Output of a DFT surrogate for real and hypothetical materials (not first-principles results)

Crystal	Symmetry	Functional	Shear modulus [GPa]
BaHfAl10CrPd2	Pm	ML-r2SCAN meta-GGA	54
AlGe2Bi	Cc	ML-r2SCAN+rVV10	33
MgCaSrBaSi2O8	P3m1	ML-r2SCAN meta-GGA	68
L-Ta3LiO8	-	ML-r2SCAN meta-GGA	69
HoFe5P5Ir2W	Amm2	ML-r2SCAN meta-GGA	88
In6Al6O15(AsO4)2	P321	ML-r2SCAN+rVV10	58
V5H6O6U	P21/c	ML-r2SCAN+rVV10	69
SnNi2Ti2Sb	I-42d	ML-r2SCAN meta-GGA	71